Machine-learning estimates, not calculations

compound & functional & remark & work of separation (WoS) [J/m2] \\
\hline
film of Os(0001) on Al2O3(11−20) (corundum type) & ML-estimated r2SCAN+rVV10 & this method failed a lab check: a work of adhesion's change between two substrates & 1.51 \\